{"compound": "intermetallic Pt9AuSn2", "space_group": "P4/mmm", "system": "(001) face", "method": "ML-r2SCAN meta-GGA", "adsorption energy E_ads of H at the r2SCAN level [eV]": -0.61}
{"compound": "TmCuAl", "space_group": "P-62m", "system": "(10-12) surface", "method": "ML-r2SCAN meta-GGA", "adsorption energy E_ads of O at the r2SCAN level [eV]": -3.01}
{"compound": "Hf3Sn7O20", "space_group": "Cmmm", "system": "(010) surface", "method": "an ML model of the study of adsorption in HSE06 (starting from r²SCAN+rVV10's structures)", "hybrid-DFT (HSE06) adsorption energy for *O [eV]": 3.45}
{"compound": "magnesium hafnium bismuth nitride Mg36Hf4BiN3", "space_group": "P-3m1", "system": "(0001) face", "method": "an ML model of the study of adsorption in HSE06 (starting from r²SCAN's structures)", "hybrid-DFT (HSE06) adsorption energy for *H [eV]": -0.15}
{"compound": "nickel titanium lead oxide Ni4TiPbO8", "space_group": "F-43m", "system": "(100) face", "method": "ML-RPBE", "energy of adsorption of HCOO (GGA-RPBE) [eV]": -0.68}
{"compound": "Lu5CN4", "space_group": "R-3m", "system": "(10-110) face", "method": "ML-r2SCAN meta-GGA", "adsorption energy E_ads of F at the r2SCAN level [eV]": -1.90}
{"compound": "yttrium iron silicide Y2FeSi3", "space_group": "Amm2", "system": "(013) face", "method": "an ML model of the study of adsorption in HSE06 (starting from r²SCAN's structures)", "hybrid-DFT (HSE06) adsorption energy for *N [eV]": -1.18}
{"compound": "Sr2SbTe", "space_group": "P6_3/mmc", "system": "(10-10) face", "method": "ML-RPBE", "DFT (RPBE) adsorption energy for H* [eV]": -0.07}
{"compound": "intermetallic Ti2NbFe3", "space_group": "P4/mmm", "system": "(111) face", "method": "an ML model of the study of adsorption in HSE06+D4 (starting from r²SCAN's structures)", "H2O adsorption energy (HSE06+D4) [eV]": -1.01}
{"compound": "terbium lanthanum germanide Tb2LaGe3", "space_group": "Pnma", "system": "(101) face", "method": "ML-RPBE", "DFT (RPBE) adsorption energy for O* [eV]": -2.28}
{"compound": "Cs6Au2I2Br", "space_group": "C2/m", "system": "(010) face", "method": "ML-r2SCAN meta-GGA", "adsorption energy E_ads of H at the r2SCAN level [eV]": -0.07}
{"compound": "Ba4ZnV3", "space_group": "Pmm2", "system": "(001) surface", "method": "ML-RPBE", "DFT (RPBE) adsorption energy for H* [eV]": -0.50}